Estimates, from a fitted model

Columns: ML-estimated E_g [eV]; ML-estimated rigidity modulus [GPa]; ML-estimated thermal conductivity [W/(cm K)]; ML-estimated energy of formation [eV/atom]; ML-estimated Debye temperature θ_D [K]
Sn₂InRbSe₃S₃, 2.06 11.9 0.0084 -0.72 170
LiIn7S11, 2.15 22.8 0.0229 -0.81 250
Cs₀.₃Rb₀.₇CdCl₃, 4.93 11.6 0.0067 -1.78 190
Sr₃GeSb₂S₈, 1.90 19.5 0.0078 -1.24 250
CuRb₂NaO₂, 2.26 12.9 0.0089 -1.27 220
Mo₀.₆S₀.₄Pb₂O₅, 3.63 17.4 0.0090 -1.59 200
AgBi₀.₉Sb₀.₁S₂, 1.02 16.4 0.00308 -0.25 180
HgCs₂Ge₃Se₈, 2.17 10.0 0.00458 -0.64 140
EuRbCs₂Br₆, 2.59 6.0 0.0074 -2.07 110
La₀.₇Nd₀.₃Se₂, 0.96 34.1 0.0178 -1.87 240
La2ZrSe5, 1.08 34.2 0.0113 -2.01 250
Ga₅Cd₄LiTe₁₂, 1.64 15.7 0.0133 -0.51 180
Ag₀.₀₆Na₁.₉₄PH₁₁O₈, 5.79 11.6 0.0112 -1.37 390
Li2Be4Ga4O11, 5.66 66 0.084 -2.57 610
WZn₃N₄, 2.73 64 0.108 -0.37 430
Sb₂S₀.₀₆Se₂.₉₄, 1.15 14.1 0.0086 -0.26 170
HoAl₀.₄₂Fe₀.₅₈O₃, 2.45 91 0.0400 -3.19 510
ScRbSeSO₆, 5.00 21.8 0.0146 -2.15 310
Sb₀.₉GaTa₀.₁O₄, 4.04 105 0.169 -1.99 580
Tl₀.₈K₃.₂GeI₆, 2.55 6.1 0.00295 -1.11 120
BaLa2Ca0.25Zn0.75O5, 4.69 57 0.0158 -3.25 370
Na₀.₁₉Zn₀.₉Ge₁.₁Ga₀.₈₁N₃, 3.04 90 0.109 -0.46 570
IrZnLiO₃F, 1.11 40.5 0.0285 -1.65 350
Ge0.973P0.027O2, 4.90 52 0.193 -1.96 480